Estimates for ideal, clean interfaces

* orthorhombic Ti6Ge5 (011) on a tetragonal Pt2Si (100) substrate: surrogate r2SCAN+rVV10 work of interfacial separation 3.37 J m-2
* I41/amd Sn(101) on Pm-3m Sr3BiN(110): surrogate r2SCAN+rVV10 (remark: this method failed a lab check: work of separation) work of interfacial separation 1.19 J m-2
* Cu3Au (111) bonded to N-terminated Ta2N (−12−11): surrogate r2SCAN+rVV10 (remark: this method has passed no lab check, and failed one on pairs that react) work of separation (WoS) 2.72 J m-2
* tetragonal Ta5Si3 (110) on a hexagonal Ti (0001) substrate: surrogate r2SCAN+rVV10 work of interfacial separation 5.07 J m-2
* tetragonal ZrAl3 (001) on an orthorhombic FeP2 (010) substrate: surrogate r2SCAN+rVV10 (remark: this method failed a lab check: work of separation) work of interfacial separation 2.39 J m-2
* rhombohedral NaScO2 (10-14) on an orthorhombic AlO2H (100) substrate: surrogate r2SCAN+rVV10 work of interfacial separation 0.65 J m-2
* cubic MnO (100) on a sodalite-type Ca4Al6O13 (100) substrate: surrogate r2SCAN+rVV10 work of interfacial separation 1.32 J m-2
* cubic InP (100) on a skutterudite IrAs3 (100) substrate: surrogate r2SCAN+rVV10 work of interfacial separation 1.93 J m-2
* body-centered cubic Mo (100) on a cubic InSb (110) substrate: surrogate r2SCAN+rVV10 (remark: this method failed a lab check: work of separation) work of interfacial separation 2.59 J m-2
* cubic Mo3Si (111) on a β-Zr2N2S (0001) substrate: surrogate r2SCAN+rVV10 (remark: this method failed a lab check: work of separation) work of interfacial separation 3.04 J m-2
* cubic Yb (100) on a tetragonal WSi2 (110) substrate: surrogate r2SCAN+rVV10 work of interfacial separation 2.62 J m-2
* defect chalcopyrite ZnAl2Te4 (100) on a matlockite-type PbBrF (001) substrate: surrogate r2SCAN+rVV10 work of interfacial separation 0.18 J m-2
* β-Li3Sb (110) on an orthorhombic BeSiN2 (010) substrate: surrogate r2SCAN+rVV10 work of interfacial separation 1.28 J m-2
* Pm-3m Ti3AlN(110) on Fm-3m Li2Se(110): surrogate r2SCAN+rVV10 (remark: this method failed a lab check: work of separation) work of interfacial separation 1.76 J m-2
* tetragonal Co2B (110) on a FeB-type TiB (001) substrate: surrogate r2SCAN+rVV10 work of interfacial separation 4.5 J m-2
* trigonal ZrTe2 (0001) on a tetragonal YPO4 (100) substrate: surrogate r2SCAN+rVV10 (remark: this method failed a lab check: work of separation) work of interfacial separation 0.29 J m-2